ML estimates for materials that may not exist (not simulated directly):

ML-DFT-PBEsol gives the (021) surface of Hf3PtSi5 [Cmcm] a surface formation energy of 1.62 J/m2.
ML-DFT-r2SCAN predicts that an Al$_5$CuMo$_2$(100) slab [P4/mmm] has a surface formation energy of 2.20 J/m2.
ML-DFT-r2SCAN gives an Ag$_2$TeO$_4$(100) slab [Fd$\bar{3}$m] a surface formation energy of 0.47 J/m2.
ML-DFT-r2SCAN predicts that a PtMnSi(110) slab [F$\bar{4}$3m] has a surface formation energy of 1.45 J/m2.
ML-DFT-r2SCAN gives a CuTbGeH$_2$(10$\bar{1}$2) slab [P6$_3$/mmc] a surface formation energy of 1.21 J/m2.
ML-DFT-r2SCAN predicts that the (211) surface of Co2TaAl [P4/mmm] has a surface formation energy of 2.79 J/m2.
ML-DFT-r2SCAN predicts that a Zr$_4$Hf$_3$CeO$_{16}$(001) slab [I$\bar{4}$m2] has a surface formation energy of 1.27 J/m2.
ML-DFT-r2SCAN predicts that a Zn$_4$Y$_3$(001) slab [Immm] has a surface formation energy of 0.97 J/m2.
ML-r2SCAN+rVV10 predicts that the (01-13) surface of AlSCl [P3m1] has a surface formation energy of 0.40 J/m2.
ML-DFT-r2SCAN gives a SnZn$_4$As$_4$(110) slab [P$\bar{4}$3m] a surface formation energy of 0.53 J/m2.
ML-DFT-r2SCAN gives a KGa$_3$O(110) slab [P4] a surface formation energy of 0.48 J/m2.
ML-DFT-r2SCAN gives a RhNb$_8$(321) slab [I4/mmm] a surface formation energy of 2.57 J/m2.